Estimated by a model fitted to DFT

{"formula": "α-quartz SiO2", "case": "nearest-neighbor pair of an extra, interstitial K atom and Ag replacing a Si atom", "xc": "surrogate HSE06", "defect-pair binding energy for Ag_Si(-3) + K_i(+1) → Ag_Si–K_i(-2) [eV]": 3.17}
{"formula": "zinc-blende ZnSe", "sg": "F-43m", "case": "one H atom in an interstitial position and Fe occupying one Zn site on neighbouring sites", "xc": "estimated HSE06", "binding energy when E_F lies at the valence band's top [eV]": 0.09}
{"formula": "ZB GaAs", "case": "Na_Ga substitutional defect immediately neighbouring a single F interstitial", "xc": "estimated HSE06", "remark": "shallow levels aren't counted", "transition level below conduction band (-1/-2) [eV]": 0.57}
{"formula": "CuAu-type InGaAs2", "case": "Ag on Ga's site next to interstitial Na, an ordered alloy", "xc": "surrogate HSE06", "energy gain upon Ag_Ga(-2) + Na_i(+1) → Ag_Ga–Na_i(-1) [eV]": 0.77}